Estimated by a model fitted to DFT

According to ML-DFT-HSE06, the Mg$_{Zr}$–Mn$_{Zr}$ complex in monoclinic ordered Hf$_{0.5}$Zr$_{0.5}$O$_2$ (space group Pc, monoclinic) (an ordered alloy) (remark: shallow levels aren't counted) has a (-2/-3) triple acceptor level above the valence band of 2.28 eV.